Calculated results with some random noise added

cubic diamond (carbon), defect pair of a substitutional aluminum dopant and a substitutional oxygen dopant
functional: approximate HSE06
binding energy Eb for neutral pair from neutral constituents (> 0 is attractive): 5.52 eV